These calculated values have been blurred a little, so none is exact

Within approximate HSE06, vacancy-mediated B diffusion in SiC (P63mc) (4H, on C's site, paired with a vacancy of C, charge -1) is found to have a migration barrier (within the (0 0 1) plane) of 4.07 eV.
Within approximate r2SCAN, Be on interstitial sites, q = +2 in zinc-blende ZnTe is found to have an activation energy for migration (in all three dimensions) of 0.77 eV.